Machine-learning estimates, not calculations

We ran ML-predicted r2SCAN+rVV10 on NbAu2(10-10) deposited on PtSn(10-11) and found that its work of interfacial separation is 3.77 J m⁻².

We ran ML-predicted r2SCAN+rVV10 on Cu2SiS3(010) deposited on Ca2Si(011) and found that its work of interfacial separation is 1.5 J m⁻².